Neural-network predictions for possibly hypothetical materials (not first-principles results).

When V₂InBi₃O₁₁ (P4₂/nmc) is calculated with ML-r²SCAN, the estimated band gap is 2.69 eV.